## NaLi2ScBr6 (C2)
ML-r²SCAN+rVV10 results
estimated band gap: 3.61 eV

## amorphous Ca0.77Ti0.18B0.05
ML-r2SCAN results
remark: a learned potential made the glass; the modulus is about 15% above a fully relaxed glass's
Young's modulus: 19.7 GPa